Surrogate-model predictions

In(101) [I4/mmm] with a Mn3Ga(001) [I4/mmm] overlayer by ML-predicted r2SCAN+rVV10 => work of separation 2.3 J m-2
NbN(100) [Fm-3m] with a Fe2B(001) [I4/mcm] overlayer by ML-predicted r2SCAN+rVV10 => work of separation 2.9 J m-2
InGaZnO4(11-20) [R3m] with an InTe(111) [Fm-3m] overlayer by ML-predicted r2SCAN+rVV10 (remark: this method failed a lab check: work of separation) => work of separation 0.9 J m-2
LaYO3(001) [Pnma] with a NbAs(001) [I41md] overlayer by ML-predicted r2SCAN+rVV10 (remark: this method failed a lab check: work of separation) => work of separation 2.6 J m-2
M′-fergusonite-structured YTaO4(−111) with a Zr(0001) overlayer by ML-predicted r2SCAN+rVV10 (remark: this method failed a lab check: a work of adhesion's change between two substrates) => work of separation 2 J m-2
ruthenium diboride-structured RuB2(210) with a Cu(111) overlayer by ML-predicted r2SCAN+rVV10 (remark: this method has passed no lab check, and failed one on pairs that react) => work of separation 3 J m-2
Sb2S3(100) [Pnma] with an YGe(111) [Cmcm] overlayer by ML-predicted r2SCAN+rVV10 (remark: this method failed a lab check: work of separation) => work of separation 1 J m-2
P4/mmm MnPt(110) on Pm-3m HoRh(100) by ML-predicted r2SCAN+rVV10 => work of separation 3.9 J m-2
P4/mmm TiAlN2(001) [rock salt (100)] on Pnnm OsAs2(101) by ML-predicted r2SCAN+rVV10 (remark: this method failed a lab check: work of separation) => work of separation 2.3 J m-2
LuS(100) [Fm-3m] with a BaNb4O6(001) [P4/mmm] overlayer by ML-predicted r2SCAN+rVV10 => work of separation 1.7 J m-2
R3m MoS2(0001) on Fm-3m GeTe(111) by ML-predicted r2SCAN+rVV10 => work of separation 0.3 J m-2
WSi2(101) [I4/mmm] with a PdCoO2(0001) [R-3m] overlayer by ML-predicted r2SCAN+rVV10 => work of separation 5.1 J m-2
Al(111) on MgF2(100) (rutile structure) by ML-predicted r2SCAN+rVV10 (remark: this method failed a lab check: a work of adhesion's change between two substrates) => work of separation 0.2 J m-2
CuAl2-structured Ni2B(101) with a Pb(001) overlayer by ML-predicted r2SCAN+rVV10 (remark: this method has passed no lab check, and failed one on pairs that react) => work of separation 2.2 J m-2
ZnS(0001)A [P63mc] with a Sr3GaN3(0001) [P63/m] overlayer by ML-predicted r2SCAN+rVV10 => work of separation 1 J m-2
rhombohedral oxyfluoride-structured YOF(0001) with an Al(001) overlayer by ML-predicted r2SCAN+rVV10 (remark: this method failed a lab check: a work of adhesion's change between two substrates) => work of separation 0.3 J m-2
NiAs(10-10) [P63/mmc] with a Ni(111) [Fm-3m] overlayer by ML-predicted r2SCAN+rVV10 => work of separation 2.8 J m-2
Cr3C2(001) [Pnma] with a HfSi2(021) [Cmcm] overlayer by ML-predicted r2SCAN+rVV10 => work of separation 3.8 J m-2
NbIr3(100) [Pm-3m] with a NiSi2(111) [Fm-3m] overlayer by ML-predicted r2SCAN+rVV10 => work of separation 4.6 J m-2
Zr3Te(101) [I-4] with a MoP(0001) [P-6m2] overlayer by ML-predicted r2SCAN+rVV10 => work of separation 3.6 J m-2
KPrO2(0001) [R-3m] with a WSe2(0001) [P63/mmc] overlayer by ML-predicted r2SCAN+rVV10 => work of separation 0.3 J m-2
BaS(100) [Fm-3m] with a LaPb3(100) [Pm-3m] overlayer by ML-predicted r2SCAN+rVV10 (remark: this method failed a lab check: work of separation) => work of separation 0.6 J m-2
KMgH3(110) [Pm-3m] with a CaPdF6(01-12) [R-3] overlayer by ML-predicted r2SCAN+rVV10 => work of separation 1.2 J m-2
FeRh(100) [Pm-3m] with a Ta(110) [Im-3m] overlayer by ML-predicted r2SCAN+rVV10 => work of separation 4.4 J m-2
IrGe(001) [Pnma] with a Sm(0001) [P63/mmc] overlayer by ML-predicted r2SCAN+rVV10 => work of separation 3.7 J m-2
MgRh2O4(100) [Fd-3m] with a TiNiSn(100) [F-43m] overlayer by ML-predicted r2SCAN+rVV10 => work of separation 4.3 J m-2
Hf3Si2(100) [P4/mbm] with a Pt2Si(101) [I4/mmm] overlayer by ML-predicted r2SCAN+rVV10 => work of separation 3.8 J m-2
BaSiO3(001) [P212121] with a PtIn2(111) [Fm-3m] overlayer by ML-predicted r2SCAN+rVV10 (remark: this method failed a lab check: work of separation) => work of separation 0.6 J m-2
MoN-terminated δ-MoN-structured MoN(11−20) with a TiAl(101) overlayer by ML-predicted r2SCAN+rVV10 (remark: this method has passed no lab check, and failed one on pairs that react) => work of separation 4.2 J m-2
Fm-3m YH2(110) on P4/mmm TaRu(101) by ML-predicted r2SCAN+rVV10 => work of separation 2.3 J m-2
Pm-3m Sc3InN(110) on Fm-3m KCl(110) by ML-predicted r2SCAN+rVV10 (remark: this method failed a lab check: work of separation) => work of separation 0.9 J m-2
C2/c Cu6Sn5(100) on Fm-3m Rb2PtCl6(110) by ML-predicted r2SCAN+rVV10 (remark: this method failed a lab check: work of separation) => work of separation 0.5 J m-2